# Learned estimates of DFT results for real and hypothetical materials (not simulated directly)

We ran ML-r2SCAN+rVV10 shifted to the HSE06 gap on Ca3AsP (C2/c, no. 15) and found that its birefringence at 589 nm is 0.127.

When Cd3BeSe4 (P-43m, no. 215) is calculated with ML-r2SCAN, the strongest infrared line's intensity is 1228 km/mol.

We ran ML-r2SCAN+U on KMnF5 (C2/c) and found that its hydrostatic bulk modulus is 29 GPa.

When Si3MoSe3O2 (P-1, no. 2) is calculated with ML-r2SCAN and r2SCAN+rVV10, the birefringence is 0.708.